However they are worded, all statements below give machine-learned estimates of the named method's results, not calculations or measurements. Some random noise has been added.

According to estimated HSE06, the E_b (positive means attraction) for neutral pair from neutral constituents for the Pt_{Ge}-P_{Ge} complex in diamond-cubic Ge equals 1.80 eV.
For reference, the estimated HSE06 trap binding energy (last interstitial only, all species neutral, positive if trapped) for the nickel interstitial added to a complex of one vacancy and one Ge on adjoining lattice sites in diamond cubic Si (Fd-3m) is 3.75 eV.
We consider the bromine–yttrium complex (Br_Si–Y_Ge) in zinc-blende Si0.5Ge0.5 (F-43m, chemically ordered alloy), for which the estimated HSE06 complex binding energy (neutral defects, energy released on pairing) is 3.3 eV.
Q: What is the estimated HSE06 binding energy of the complex for neutral pair from neutral constituents (> 0 is attractive) for Ni on Ge's site next to interstitial Hf in diamond-cubic Ge (Fd-3m)? A: 2.30 eV.
Our estimated HSE06 estimate of the attachment energy (one extra neutral interstitial joining a neutral cluster, positive if bound) for interstitial hafnium added to a vacancy decorated with two In on adjacent substitutional sites in diamond-cubic Ge (Fd-3m) is 2.0 eV.
Entry for lithium at an interstitial site added to a vacancy whose nearest neighbours include two P in Ge: estimated HSE06 trap binding energy (last interstitial only, all species neutral, positive if trapped) = 2.7 eV.
Note that the estimated HSE06 binding energy for neutral defects (positive = bound) for a strontium–zirconium defect pair (Sr_Ge–Zr_i) in germanium is 2.5 eV.
This section concerns the complex formed by a missing silicon atom and carbon on the silicon site in zinc-blende SiGe (F-43m, no. 216, alloy with ordered site occupancy), whose complex binding energy (energy cost of separating the pair) for neutral defects in estimated HSE06 is 0.4 eV.
For the Eb for neutral defects (> 0 is attractive) for a complex of a B interstitial and a P atom occupying a Ge lattice site (B_i–P_Ge) in zinc-blende SiGe (ordered mixed crystal), the estimated HSE06 value is 1.9 eV.
Estimated HSE06 binding energy (positive if they attract) (between neutral defects) for Y on Ge's site next to interstitial Zn in diamond-cubic Ge (Fd-3m): 3.3 eV.
System: Re substituting for Si complexed with an interstitial Au atom (Re_Si–Au_i) in zinc-blende GeSi (F-43m, long-range-ordered alloy); functional: estimated HSE06; binding energy (positive if they attract) (between neutral defects): about 1.4 eV.
The total binding energy obtained with estimated HSE06 for the vacancy-dopant cluster In3V in diamond cubic Si (Fd-3m) (remark: all defects neutral) is 4.9 eV.
The estimated HSE06 data give the association energy for neutral defects (positive = bound) for the Se–Sc complex (Se_Ge–Sc_Ge) in zinc-blende SiGe (F-43m, an ordered alloy) as about 1.0 eV.
Applied to Ni at a substitutional site paired with Ge at a substitutional site in Si (silicon), estimated HSE06 gives the binding energy for neutral pair from neutral constituents (energy cost of separating the pair) as 0.15 eV.
Density functional theory with estimated HSE06 puts the binding energy (positive if they attract) (between neutral defects) for a defect pair of a chromium interstitial defect and a zirconium interstitial defect in α-germanium at 1.8 eV.
If estimated HSE06 is used for the W_i defect bound to a vacancy with four S on neighbouring lattice sites in diamond-cubic Ge (Fd-3m), the resulting trapping energy (energy released when the neutral cluster binds one more neutral interstitial) is 2.4 eV.
If you need the stepwise interstitial binding energy for a single nitrogen interstitial held at a monovacancy with four In substituted in its first shell in diamond cubic Si (Fd-3m) (remark: all defects neutral), estimated HSE06 gives 1.90 eV.
System: a Mn–Sc defect pair (MnSi–ScGe) in zinc-blende Si0.5Ge0.5 (ordered alloy phase); functional: estimated HSE06; pair binding energy for neutral pair from neutral constituents (isolated defects minus complex): 1.6 eV.
